Estimates, from a fitted model

For each compound: ML-estimated static dielectric constant; ML-estimated hardness [HV]; ML-estimated shear modulus [GPa]; ML-estimated band-gap energy [eV]; ML-estimated Debye temperature [kelvins]
elemental fluorine 2.82, 53, 3.52, 6.13, 157
Sr$_{3}$YTa$_{3}$O$_{12}$ 28.5, 858, 71, 4.53, 414
Ca$_{2}$TaRhO$_{6}$ 22.0, 1233, 93, 2.16, 496
Ba2Ho0.9Tm0.1NbCe0.018O6.036 39.7, 795, 83, 3.79, 436
Ba$_{0.03}$Cd$_{0.97}$Se 9.8, 86, 14.9, 1.82, 180
CaH$_{2}$O$_{9}$Re$_{2}$ (P-1) 6.9, 348, 19.7, 3.85, 277
YHBeSiO$_{5}$ 9.1, 969, 74, 7.12, 647
Sr$_{0.75}$Ca$_{0.25}$ZrGe$_{3}$O$_{9}$ 10.4, 746, 41.7, 5.18, 433
LiBaAlO$_{3}$ 12.5, 611, 47.4, 6.25, 438
Nd$_{6}$FeIr$_{6}$S$_{22}$ 16.9, 488, 41.6, 0.86, 293
GaAsH$_{4}$O$_{6}$ 6.5, 267, 23.5, 5.16, 402
Nd$_{2}$SrSnO$_{6}$ 17.9, 723, 67, 4.49, 424
NdBi3Ni4O10 22.5, 587, 55, 2.15, 355
Eu$_{2}$CrBO$_{6}$ 13.9, 1305, 83, 2.22, 485
AlYbTeO$_{6}$ 12.9, 1155, 85, 3.62, 508
GdSc$_{0.96}$Fe$_{0.04}$O$_{3}$ (Pnma) 25.4, 921, 90, 4.53, 511
Ba$_{2}$In$_{0.85}$Sc$_{0.15}$NbMo$_{0.02}$O$_{6.06}$ 35.1, 951, 83, 3.57, 458
DyBi$_{2}$BrS$_{4}$ (P4/mmm) 40.3, 137, 23.3, 1.37, 206
La$_{2}$GdNbO$_{6}$ 20.3, 794, 58, 1.40, 366
BaNdFeO4 25.4, 576, 60, 2.27, 398
Bi4MnTe6O 81, 99, 19.4, 0.27, 152
KNaO 10.3, 148, 19.9, 3.37, 369
TaTiBO6 (Pnma) 37.6, 1031, 79, 3.32, 544
NiReH4C4N2O4 4.69, 332, 14.0, 2.87, 288